Estimates from a network trained on simulations for materials that may not exist (not first-principles results):

Compound; Space group; System; Theory; Remark; Result
triclinic Sc5MgCo4; P-1, #2; -; ML-DFT-r2SCAN; -; ratio of absorption cross-section to particle volume for a small sphere suspended in water at wavelengths of 700 to 1350 nm 6.09 μm²/μm³
monoclinic TiCuN2; P2_1/c, #14; calculated at 300 K; ML-r2SCAN+rVV10; -; frequency ω at which the normalized cumulative κ_L reaches 50% 75.7 1/cm
hexagonal ScSn2Ga; P6_3/mmc, #194; -; ML-DFT-r2SCAN; -; smallest principal plasma frequency 4.77 eV
orthorhombic Sr3Ga2Si2; Immm, #71; -; ML-DFT-r2SCAN; -; reflectance at 450 nm 44.0 %
tetragonal Cd2SnSiP4; I-4, #82; -; ML-DFT-r2SCAN; -; maximum longitudinal piezoelectric strain constant 1.3 pC/N
rhombohedral La3ScIn12Te8; R-3m, #166; -; ML-r2SCAN+rVV10; -; ΔE_f with SOC -0.71 eV/atom
rhombohedral K2SrPbI6; R3, #146; -; ML-r2SCAN + SOC; -; conduction-band spin splitting 84.4 meV
monoclinic V6CrTc; C2/m, #12; -; ML-DFT-r2SCAN; -; largest on-site spin moment (sphere-integrated) 1.32 μB
cubic TaRuAs; F-43m, #216; Si on the As site, at the chemical potential limit most favorable to the defect; ML-r2SCAN with HSE06 band edges; further charges may be stable; formation energy at the VBM for charge state -1 1.37 eV
triclinic Hf10H10F2S2; P-1, #2; -; ML-r2SCAN+rVV10; -; elastic tensor component C33 183 GPa
orthorhombic Sr2NiPtIn4; Amm2, #38; -; ML-DFT-r2SCAN; -; D(E_F) 0.427 per eV per atom
Cs3AuTe2; R-3c; -; ML-r2SCAN+rVV10; -; magnetization M 0.000 μ_B/atom
tetragonal Rh2InSi2; I4/mmm, #139; -; ML-DFT-r2SCAN; -; reflectance at 650 nm 46.8 %
monoclinic Sr2AuBaN; P2_1/m, #11; -; ML-DFT-r2SCAN; -; elastic anisotropy index Aᵁ 1.24
tetragonal RhAg2Pt3; P4/mmm, #123; -; ML-DFT-r2SCAN; -; cohesive energy E_c 4.74 eV/atom
triclinic Li2Tm2InCuSnO8; P1, #1; -; ML-DFT-r2SCAN; 4f moments left out; lowest energy among non-FM spin configurations, referenced to FM -3 meV per magnetic atom